Fe3AuP(111) [Pm-3m] by ML-r2SCAN meta-GGA -> surface formation energy 1.41 J m⁻²
Sn9Ge3Te2O13(10-11) [P63mc] by ML-r2SCAN+rVV10 -> surface formation energy 0.50 J m⁻²
Sc4TaC3SBr(11-20) [R3m] by ML-r2SCAN meta-GGA -> surface formation energy 1.52 J m⁻²
ordered YAs0.25P0.75(10-11) [R-3] by ML-r2SCAN+rVV10 -> surface formation energy 1.48 J m⁻²
Ni2CdIn(100) [Fm-3m] by ML-r2SCAN meta-GGA -> surface formation energy 1.52 J m⁻²
BiRhRuO6(11-1) [Pc] by ML-r2SCAN+rVV10 -> surface formation energy 1.14 J m⁻²
YCa4Cu6Au2(001) [Immm] by ML-r2SCAN meta-GGA -> surface formation energy 0.72 J m⁻²
ZrNbN3(210) [Pmn21] by ML-DFT (PBEsol) -> surface formation energy 1.48 J m⁻²